compound & space group & functional & estimated bandgap energy [eV] \\
\hline
Mg2Pt8As & P4/mmm, no. 123 & ML-DFT-r2SCAN & 0.00 \\
LuCoTe3 & R-3m, no. 166 & ML-DFT-HSE06 & 0.00 \\